Estimated by a model fitted to DFT

ML-r2SCAN+rVV10 run on monoclinic MoO2 (010)/K3P (10-10) (remark: this method failed a lab check: work of separation) finished: work per unit area to separate the interface into two free surfaces = 0.97 J m-2